PbTiO3/NaTa0.25Sb0.75O3 on SrSnO3(001) by an ML model of a dielectric-dependent hybrid + SOC (remark: this method failed a lab check) => hole barrier from the first layer into the second 1.57 eV
β-Ga2O3/β-AlGa0.75In0.25O3 heterojunction (substrate: β-Al1.25Ga0.75O3(−201)) by an ML model of a dielectric-dependent hybrid + SOC (remark: this method failed a lab check) => hole barrier from the first layer into the second 0.00 eV
LaIn0.75Sc0.25O3/YLu0.5Sc0.5O3 heterojunction (substrate: SrTiO3(001)) by an ML model of a dielectric-dependent hybrid + SOC (remark: this method failed a lab check) => hole barrier from the first layer into the second -0.03 eV
YScO3/Pb0.5Ba0.5SnO3 heterojunction (substrate: K0.5Ag0.5TaO3(001)) by an ML model of a dielectric-dependent hybrid + SOC (remark: this method failed a lab check) => hole barrier from the first layer into the second -0.04 eV
β-Al1.5In0.25Ga0.25O3/β-Al1.25In0.5Ga0.25O3 heterojunction (substrate: β-AlGaO3(001)) by an ML model of a dielectric-dependent hybrid + SOC (remark: this method failed a lab check) => hole barrier from the first layer into the second -0.25 eV
β-Al0.5In0.25Ga1.25O3/β-Al0.75Ga1.25O3 on β-Al0.5Ga1.5O3(001) by an ML model of a dielectric-dependent hybrid + SOC (remark: this method failed a lab check) => hole barrier from the first layer into the second 0.15 eV
β-Al1.25In0.5Ga0.25O3/β-Al1.5In0.5O3 on β-Al1.25Ga0.75O3(001) by an ML model of a dielectric-dependent hybrid + SOC (remark: this method failed a lab check) => hole barrier from the first layer into the second 0.15 eV
β-Al1.5In0.25Ga0.25O3/β-Ga0.75Al1.25O3 heterojunction (substrate: β-In0.25Ga1.75O3(010)) by an ML model of a dielectric-dependent hybrid + SOC (remark: this method failed a lab check) => hole barrier from the first layer into the second -0.13 eV
β-Ga1.25Al0.75O3/β-In0.5Al0.5GaO3 heterojunction (substrate: β-Al0.5Ga1.5O3(001)) by an ML model of a dielectric-dependent hybrid + SOC (remark: this method failed a lab check) => hole barrier from the first layer into the second -0.35 eV
β-Ga2O3/β-In0.5Al1.5O3 heterojunction (substrate: β-AlGaO3(001)) by an ML model of a dielectric-dependent hybrid + SOC (remark: this method failed a lab check) => hole barrier from the first layer into the second 0.17 eV
Bi0.5Y0.5InO3/NaNbO3 heterojunction (substrate: GdScO3(001)) by an ML model of a dielectric-dependent hybrid + SOC (remark: this method failed a lab check) => hole barrier from the first layer into the second 0.78 eV
NaTaO3/Ba0.5Sr0.5Zr0.75Sn0.25O3 heterojunction (substrate: Ba0.5Ca0.5SnO3(001)) by an ML model of a dielectric-dependent hybrid + SOC (remark: this method failed a lab check) => hole barrier from the first layer into the second 0.44 eV